Machine-learning estimates for known or invented materials:

| compound | space group | case | method | remark | result |
|---|---|---|---|---|---|
| RhP2 | P21/c, no. 14 | Se_P center | ML-r²SCAN with HSE06 band edges | further charges may be stable | E(+/0) - E_VBM 0.77 eV |
| Si0.6875Ge0.21875Sn0.09375/Sn0.0625Ge0.9375 heterojunction, (001) orientation, at the in-plane lattice constant of GaAs | - | - | ML-HSE06 + SOC | this method failed a lab check | valence band offset Ev(Si0.6875Ge0.21875Sn0.09375) − Ev(Ge0.9375Sn0.0625) -0.53 eV |
| amorphous Si71Cu25Ti4 oxynitride with 20% N | - | - | ML-r²SCAN with HSE06's shift | a learned potential made the glass; this method failed a lab check | predicted Tauc gap 4.03 eV |
| SnGe2Bi2Se7 | P2 | - | an ML model of an optimally tuned hybrid with spin-orbit coupling | - | predicted band gap Eg 1.01 eV |